Neural-network predictions for possibly hypothetical materials (not calculations):

With an ML model of a learned potential, we obtain for amorphous Si27As8S65 (at.%) a mass density (ρ) of 1.84 g/cm^3. With an ML model of a learned potential, we obtain for amorphous (SiO2)0.43(TiO2)0.33(MgO)0.24 a mass density (ρ) of 3.00 g/cm^3. Calculations on amorphous Ge0.51Al0.49O0.95N0.54 with an ML model of a learned potential yield a mass density (ρ) of 3.59 g/cm^3. With an ML model of a learned potential, we obtain for amorphous Si0.69Y0.31O1.34N0.34 a mass density (ρ) of 3.40 g/cm^3. Calculations on amorphous Si0.45La0.45Sc0.1O1.57N0.1 with an ML model of a learned potential yield a mass density (ρ) of 4.58 g/cm^3. Calculations on amorphous Si88Al12 oxide with an ML model of a learned potential yield a mass density (ρ) of 2.22 g/cm^3. Calculations on amorphous Sc12Ge35Te16Se37 (at.%) with an ML model of a learned potential yield a mass density (ρ) of 4.67 g/cm^3. Calculations on amorphous Mg54As30Al16 oxide with an ML model of a learned potential yield a mass density (ρ) of 3.35 g/cm^3. Calculations on amorphous Ge14As13Te17Se56 (at.%) with an ML model of a learned potential yield a mass density (ρ) of 4.38 g/cm^3. With an ML model of a learned potential, we obtain for amorphous Sb47Ga6Se47 a mass density (ρ) of 5.40 g/cm^3. Calculations on amorphous Ge9Sb11Te69Se11 (at.%) with an ML model of a learned potential yield a mass density (ρ) of 5.57 g/cm^3. Calculations on amorphous Ge35Sb19Te46 (at.%) with an ML model of a learned potential yield a mass density (ρ) of 5.65 g/cm^3. With an ML model of a learned potential, we obtain for amorphous Sb15Ge6Se57Te22 a mass density (ρ) of 4.95 g/cm^3. Calculations on amorphous Si21Se46S33 with an ML model of a learned potential yield a mass density (ρ) of 2.72 g/cm^3. With an ML model of a learned potential, we obtain for amorphous Ge24Sb8Se37S31 (at.%) a mass density (ρ) of 3.55 g/cm^3. With an ML model of a learned potential, we obtain for amorphous Si69La26Al5 oxide a mass density (ρ) of 3.37 g/cm^3. Calculations on amorphous Si54Ti27Al19 oxide with an ML model of a learned potential yield a mass density (ρ) of 2.61 g/cm^3. With an ML model of a learned potential, we obtain for amorphous Ga6Si28Te50S16 (at.%) a mass density (ρ) of 3.83 g/cm^3. With an ML model of a learned potential, we obtain for amorphous Si0.77Sr0.12Mg0.11O1.4N0.25 a mass density (ρ) of 2.74 g/cm^3. With an ML model of a learned potential, we obtain for amorphous Si0.81Sc0.19O1.29N0.41 a mass density (ρ) of 2.68 g/cm^3. Calculations on amorphous Si12As11Te77 with an ML model of a learned potential yield a mass density (ρ) of 5.18 g/cm^3. Calculations on amorphous Sb39Si31Te15Se15 with an ML model of a learned potential yield a mass density (ρ) of 4.86 g/cm^3. Calculations on amorphous Si73La20Al7 oxide with an ML model of a learned potential yield a mass density (ρ) of 3.09 g/cm^3. With an ML model of a learned potential, we obtain for amorphous (MgO)0.517(SiO2)0.333(Al2O3)0.149 a mass density (ρ) of 2.73 g/cm^3. Calculations on amorphous Ge50Al11Se12Te27 with an ML model of a learned potential yield a mass density (ρ) of 4.86 g/cm^3. Calculations on amorphous Ge5Si10As45Se40 (at.%) with an ML model of a learned potential yield a mass density (ρ) of 4.00 g/cm^3. With an ML model of a learned potential, we obtain for amorphous Ge15Sb23Se62 (at.%) a mass density (ρ) of 4.66 g/cm^3. With an ML model of a learned potential, we obtain for amorphous Ge16Sb19Se65 (at.%) a mass density (ρ) of 4.55 g/cm^3. With an ML model of a learned potential, we obtain for amorphous Ta52As48 oxide a mass density (ρ) of 5.20 g/cm^3. Calculations on amorphous Si0.76Y0.24O0.98N0.6 with an ML model of a learned potential yield a mass density (ρ) of 3.34 g/cm^3. Calculations on amorphous Ge22Se78 with an ML model of a learned potential yield a mass density (ρ) of 3.93 g/cm^3. With an ML model of a learned potential, we obtain for amorphous Ge16As18Se15S51 (at.%) a mass density (ρ) of 2.98 g/cm^3.